Machine-learning estimates, not calculations

compound  space group  system  functional  result
SiC  P63mc  Mn_Si with a neighbouring V_Si, q = 0, 4H  surrogate r2SCAN  migration barrier 4.58 eV
C  Fd-3m  Re migration by the vacancy mechanism, diamond-cubic, on C's site, paired with a vacancy of C, charge 0  estimated HSE06  diffusion barrier 8.68 eV